These calculated values have been blurred a little, so none is exact

approximate HSE06 gives a complex of interstitial C and a C atom at an interstitial site in silicon a fixed-charge binding energy for C_i(-1) + C_i(0) → C_i–C_i(-1) of 3.07 eV.